Surrogate-model predictions

crystal  theory  remark  work of separation [J/m²]
AlB2-type YSi2(10-11)/monoclinic HfZrO4(001) [ferroelectric hafnia (100)]  surrogate r2SCAN+rVV10  this method failed a lab check: work of separation  1.14